{"formula": "Ga4Fe9Dy", "sg": "I4/mcm, No. 140", "xc": "ML-DFT-r2SCAN", "resistivity times mean free path along worst axis [×10⁻¹⁶ Ω m²]": 18.6}
{"formula": "BiZn4Rh5", "sg": "P4/mmm, No. 123", "xc": "ML-DFT-r2SCAN", "resistivity times mean free path along worst axis [×10⁻¹⁶ Ω m²]": 24.8}